Predictions of a model fitted to DFT for known or invented materials (not simulated directly)

We ran ML-r2SCAN+U, with HSE06's ε∞ on YMgScNiO5 in Pna21 and found that its εs is 14.5.

When YIrWO6 in Pna21 is calculated with ML-r²SCAN, the εs is 20.7.

We ran ML-r2SCAN and r2SCAN+rVV10 on BiAlSe3 in R3m and found that its εs is 29.4.

When rhombohedral Ag3 As8 Co6 Li3 Na6 O32 in R3 is calculated with ML-r2SCAN+U, with HSE06's ε∞, the εs is 9.8.

When monoclinic Ba3 Mo1 O9 Zr2 in C2/m is calculated with ML-r2SCAN+U and HSE06, the εs is 38.7.

When triclinic Cu1 F12 Ta2 in P-1 is calculated with ML-r2SCAN+U and HSE06, the εs is 5.61.

We ran ML-r²SCAN on cubic Na4 Nb3 S12 Ta1 in P213 and found that its εs is 15.9.

We ran ML-r²SCAN on Ca2Mo2O7·2H2O in P-1 and found that its εs is 8.2.

We ran ML-r²SCAN on tetragonal In1 Na2 S4 Tl1 in I-4 and found that its εs is 8.6.

We ran ML-r2SCAN and r2SCAN+rVV10 on monoclinic Ac5 Al1 Mg2 N10 Si2 in P21/m and found that its εs is 30.3.

When monoclinic Ca2 Cu1 O6 U1 in Pm is calculated with ML-r²SCAN, the εs is 16.1.

We ran ML-r2SCAN+U and HSE06 on monoclinic Cr1 F6 Tl3 in P21/c and found that its εs is 17.6.

When rhombohedral Al1 H12 Ir1 Y2 in R3m is calculated with ML-r²SCAN, the εs is 13.5.

We ran ML-PBEsol+U on rhombohedral Ni2 O8 P2 Ra1 in R-3 and found that its εs is 9.2.

When orthorhombic Ca6 Cu3 La3 Se4 Te8 in Cmc21 is calculated with ML-r2SCAN and r2SCAN+rVV10, the εs is 15.5.

When Sr6TeSe2S3 in C2/m is calculated with ML-r2SCAN and r2SCAN+rVV10, the εs is 10.7.

We ran ML-HSE06 on ZnCN2 in I-4m2 and found that its εs is 6.8.

We ran ML-r²SCAN on rhombohedral O3 Sn1 Zn1 in R-3 and found that its εs is 13.7.

When monoclinic La1 Mo1 N3 in C2/c is calculated with ML-r²SCAN, the εs is 18.8.

We ran ML-r²SCAN on orthorhombic Al1 Ca4 Ga7 O16 in Pmn21 and found that its εs is 13.1.

We ran ML-r2SCAN and r2SCAN+rVV10 on monoclinic Be1 In7 K7 Te15 in P21 and found that its εs is 10.3.

When hexagonal NH4Ti(C2O4)2·2H2O in P6422 is calculated with ML-PBEsol+U, the εs is 5.98.

When orthorhombic Al1 N4 Sc1 Sr3 in Pnna is calculated with ML-r2SCANh, the εs is 16.8.

We ran ML-r2SCAN+U and HSE06 on tetragonal Al2 Ba2 O6 Sr1 in I4/mmm and found that its εs is 13.6.

When trigonal Co3 Ga5 O14 Si1 in P3 is calculated with ML-r2SCANh, the εs is 10.8.

We ran ML-r²SCAN on monoclinic Bi3 Ga1 Te6 in P21/c and found that its εs is 47.3.

When rhombohedral Cu3 Nb1 O1 Te3 in R3m is calculated with ML-r2SCAN and r2SCAN+rVV10, the εs is 9.6.

We ran ML-HSE06 on Cu4B4GeSe7 in P2 and found that its εs is 10.7.

When trigonal Ag2 S2 Sr1 in P-3m1 is calculated with ML-r²SCAN, the εs is 13.8.

We ran ML-r²SCAN on tetragonal Cd1 F8 Hf1 Li2 in I4mm and found that its εs is 8.1.

We ran ML-r2SCAN+U and HSE06 on monoclinic Cs3 F15 Ni1 V2 in P2/m and found that its εs is 6.50.

When orthorhombic Be1 S3 Se6 Ti1 in Cmcm is calculated with ML-r2SCAN+rVV10, the εs is 9.7.